Estimates, from a fitted model

For each compound: ML-estimated volume per atom [Å³]; ML-estimated formation enthalpy [eV atom⁻¹]
UGeWCl2O5 17.90 -2.30
UH10N2Se7 15.96 -0.39
ZnH5Th2Cl 13.45 -0.80
RbU2H5C6O6 [P21/c, #14] 12.90 -1.24
UVNaO6 [P21/c, #14] 14.69 -2.80
Ba8U3Cd3Te18 35.8 -1.40
Nb9H7I2Pu 14.17 -0.35
AmBr3O9 15.44 -0.66
ThCuGe 20.9 -0.66
Sr2K2US4O2 24.1 -2.31
Pu2B3 12.76 -0.51
NpSnPt 22.9 -0.81
SrPuSi4O10 13.41 -3.31
Pu2Co17 12.75 -0.05
CsUSO6F 17.65 -2.59
PuTiS2 18.91 -1.75